Task: estimate the ML-r2SCAN+rVV10 result for melt-quenched amorphous 45.6ZnO–37.4SnO2–17In2O3 (mol%) (remark: a learned potential made the glass).
Answer: density 6.42 g cm⁻³

Task: estimate the ML-r2SCAN+D4 result for BiSiTe3 [P-31m].
Answer: G-modulus 12.5 GPa